Estimated by a model fitted to DFT

PbTe(100) on top of trigonal GeO2(01-11) | ML-predicted r²SCAN+rVV10 | work of separation 1.1 J/m²
CoGe2(111) on top of Co2FeAl(111) | ML-predicted r²SCAN+rVV10 | work of separation 3.5 J/m²